A fitted model's guesses:

Calculations on a (0001)-oriented surface of calcium tin nitride Ca2SnN2 [P312, No. 149] with ML-r²SCAN yield a surface energy of 0.71 J/m2. Calculations on the yttrium magnesium fluoride Y2MgF8 [Pc, No. 7] with ML-r²SCAN yield an estimated band gap of 7.71 eV. Calculations on Y8ZnNi3Pt4O24 [C2/c] with ML-r²SCAN yield a shear modulus of 64 GPa. With ML-r2SCAN with HSE06's shift, we obtain for glassy Hf0.5Al0.33Ti0.17Ox (remark: a learned potential made the glass; this method failed a lab check) an estimated Tauc gap of 4.31 eV.